Machine-learning estimates, not calculations

Within ML-estimated hybrid DFT (HSE06), Li_Hf-Ta_Hf in ferroelectric orthorhombic HfO2 is found to have a binding energy (positive if they attract) (Li_Hf(-3) + Ta_Hf(-5) → Li_Hf–Ta_Hf(-8)) of -1.63 eV.